These calculated values have been blurred a little, so none is exact.

What does approximate r2SCAN+rVV10 with HSE06 band edges give for the valence band offset E<sub>v</sub>(PbI<sub>2</sub>) − E<sub>v</sub>(PbFI) of PbFI on PbI2 (remark: this method failed a lab check: barrier for holes)? 0.3 eV.
The approximate r2SCAN+rVV10 with HSE06 band edges valence band offset E<sub>v</sub>(GaSe) − E<sub>v</sub>(PtSeS) for PtSeS on GaSe (remark: this method failed a lab check: barrier for holes) is about 0.7 eV.
Approximate r2SCAN+rVV10 with HSE06 band edges puts the valence band offset E<sub>v</sub>(MoSe<sub>2</sub>) − E<sub>v</sub>(MoSTe) for monolayer MoSTe stacked on monolayer MoSe<sub>2</sub> (remark: this method failed a lab check: barrier for holes) at about -0.68 eV.
In the case of monolayer BiClTe stacked on monolayer SnS<sub>2</sub> (remark: this method failed a lab check: barrier for holes), the valence band offset E<sub>v</sub>(SnS<sub>2</sub>) − E<sub>v</sub>(BiClTe) from approximate r2SCAN+rVV10 with HSE06 band edges is -1.60 eV.
Entry for monolayer WTe<sub>2</sub> stacked on monolayer PdSe<sub>2</sub> (remark: this method failed a lab check: barrier for holes): approximate r2SCAN+rVV10 with HSE06 band edges valence band offset E<sub>v</sub>(PdSe<sub>2</sub>) − E<sub>v</sub>(WTe<sub>2</sub>) = about -1.32 eV.
In the approximate r2SCAN+rVV10 with HSE06 band edges description of monolayer WSi<sub>2</sub>N<sub>4</sub> stacked on monolayer GaTe (remark: this method failed a lab check: barrier for holes), the valence band offset E<sub>v</sub>(GaTe) − E<sub>v</sub>(WSi<sub>2</sub>N<sub>4</sub>) is 0.01 eV.
Result for monolayer SnS stacked on monolayer ZrSeS (remark: this method failed a lab check: barrier for holes), approximate r2SCAN+rVV10 with HSE06 band edges level, valence band offset E<sub>v</sub>(ZrSeS) − E<sub>v</sub>(SnS): -0.2 eV.
Approximate r2SCAN+rVV10 with HSE06 band edges puts the valence band offset E<sub>v</sub>(GaSe) − E<sub>v</sub>(YOI) for YOI on GaSe (remark: this method failed a lab check: barrier for holes) at about 0.09 eV.
The approximate r2SCAN+rVV10 with HSE06 band edges prediction for the valence band offset E<sub>v</sub>(WSi<sub>2</sub>N<sub>4</sub>) − E<sub>v</sub>(GeBi<sub>2</sub>Te<sub>4</sub>) of GeBi2Te4 on WSi2N4 (remark: this method failed a lab check: barrier for holes) is 0.03 eV.
Modelling monolayer LaOCl stacked on monolayer PtSeS (remark: this method failed a lab check: barrier for holes) with approximate r2SCAN+rVV10 with HSE06 band edges, one finds that the valence band offset E<sub>v</sub>(PtSeS) − E<sub>v</sub>(LaOCl) is 1.30 eV.
At the approximate r2SCAN+rVV10 with HSE06 band edges level, the valence band offset E<sub>v</sub>(MoSSe) − E<sub>v</sub>(MoTeS) for monolayer MoTeS stacked on monolayer MoSSe (remark: this method failed a lab check: barrier for holes) is about 0.36 eV.
Note that the approximate r2SCAN+rVV10 with HSE06 band edges valence band offset E<sub>v</sub>(WTe<sub>2</sub>) − E<sub>v</sub>(In<sub>2</sub>Se<sub>3</sub>-tet) for monolayer In2Se3-tet stacked on monolayer WTe<sub>2</sub> (remark: this method failed a lab check: barrier for holes) is about 0.46 eV.
The valence band offset E<sub>v</sub>(PtSeS) − E<sub>v</sub>(Mo<sub>0.5</sub>W<sub>0.5</sub>S<sub>2</sub>) for monolayer Mo<sub>0.5</sub>W<sub>0.5</sub>S<sub>2</sub> stacked on monolayer PtSeS (remark: this method failed a lab check: barrier for holes), according to approximate r2SCAN+rVV10 with HSE06 band edges, is about -0.72 eV.
If you need the valence band offset E<sub>v</sub>(PtSSe) − E<sub>v</sub>(GeS) for monolayer GeS stacked on monolayer PtSSe (remark: this method failed a lab check: barrier for holes), approximate r2SCAN+rVV10 with HSE06 band edges gives -0.15 eV.
In the approximate r2SCAN+rVV10 with HSE06 band edges description of monolayer Mo<sub>0.75</sub>W<sub>0.25</sub>S<sub>2</sub> stacked on monolayer PtSe<sub>2</sub> (remark: this method failed a lab check: barrier for holes), the valence band offset E<sub>v</sub>(PtSe<sub>2</sub>) − E<sub>v</sub>(Mo<sub>0.75</sub>W<sub>0.25</sub>S<sub>2</sub>) is about -0.29 eV.
Our approximate r2SCAN+rVV10 with HSE06 band edges estimate of the valence band offset E<sub>v</sub>(HfSeS) − E<sub>v</sub>(MoSTe) for monolayer MoSTe stacked on monolayer HfSeS (remark: unreliable, as it has next to no gap; this method failed a lab check: barrier for holes) is -1.5 eV.
For the valence band offset E<sub>v</sub>(WS<sub>2</sub>) − E<sub>v</sub>(PbFI) of PbFI on WS2 (remark: this method failed a lab check: barrier for holes), approximate r2SCAN+rVV10 with HSE06 band edges yields 1.47 eV.
The approximate r2SCAN+rVV10 with HSE06 band edges number for the valence band offset E<sub>v</sub>(MoSeS) − E<sub>v</sub>(SnSe) of monolayer SnSe stacked on monolayer MoSeS (remark: this method failed a lab check: barrier for holes) is -1.56 eV.
